Machine-learning estimates, not calculations

ML-estimated r²SCAN+rVV10 gives I4/mmm HfH2(112) on Fd-3m MgCu2(100) a work of interfacial separation of 2.57 J m-2.

ML-estimated r²SCAN+rVV10 predicts that A15 Cr$_{3}$Si(100) on a body-centered tetragonal In(110) substrate has a work of interfacial separation of 2.51 J m-2.

ML-estimated r²SCAN+rVV10 gives C15 YRh$_{2}$(110) on a rutile IrO$_{2}$(110) substrate a work of interfacial separation of 3.71 J m-2.

ML-estimated r²SCAN+rVV10 gives Pm-3m TiIr3(100) on F-43m AgI(110) (remark: this method failed a lab check: work of separation) a work of interfacial separation of 1.82 J m-2.

ML-estimated r²SCAN+rVV10 gives cubic ScPt(110) on a trigonal SrMg$_{2}$Sb$_{2}$(10$\bar{1}$1) substrate (remark: this method failed a lab check: work of separation) a work of interfacial separation of 1.35 J m-2.

ML-estimated r²SCAN+rVV10 predicts that rhombohedral Y$_{2}$C(0001) on an orthorhombic Mo$_{2}$C(101) substrate has a work of interfacial separation of 3.23 J m-2.

ML-estimated r²SCAN+rVV10 gives Pnma Ni3B(010) on R-3c Ti2O3(0001) a work of interfacial separation of 3.47 J m-2.

ML-estimated r²SCAN+rVV10 gives tetragonal LuPO$_{4}$(100) on a fluorite ThO$_{2}$(111) substrate a work of interfacial separation of 0.96 J m-2.

ML-estimated r²SCAN+rVV10 gives Ca(111) on TiSi2(010) (C49 structure) (remark: this method has passed no lab check, and failed one on pairs that react) a work of separation (WoS) of 2.02 J m-2.

ML-estimated r²SCAN+rVV10 predicts that Fddd TiSi2(010) on P4/mbm Nb3B2(100) has a work of interfacial separation of 4.19 J m-2.

ML-estimated r²SCAN+rVV10 gives tetragonal AuI(001) on a monoclinic MnPS$_{3}$(001) substrate a work of interfacial separation of 0.21 J m-2.

ML-estimated r²SCAN+rVV10 gives rhombohedral PdCoO$_{2}$(01$\bar{1}$2) on an antiperovskite Ti$_{3}$AlN(100) substrate a work of interfacial separation of 3.36 J m-2.

ML-estimated r²SCAN+rVV10 predicts that orthorhombic Pd$_{3}$S(001) on a rock-salt LiF(100) substrate (remark: this method failed a lab check: work of separation) has a work of interfacial separation of 0.4 J m-2.

ML-estimated r²SCAN+rVV10 predicts that tetragonal NbPd$_{3}$(001) on an orthorhombic Bi$_{2}$SiO$_{5}$(100) substrate (remark: this method failed a lab check: work of separation) has a work of interfacial separation of 3.39 J m-2.

ML-estimated r²SCAN+rVV10 gives hexagonal BaAg$_{5}$(0001) on a L10 NbIr(101) substrate a work of interfacial separation of 2.61 J m-2.

ML-estimated r²SCAN+rVV10 predicts that fcc Rh(111) on a monoclinic BiSe$_{2}$(10$\bar{1}$) substrate (remark: this method failed a lab check: work of separation) has a work of interfacial separation of 2.46 J m-2.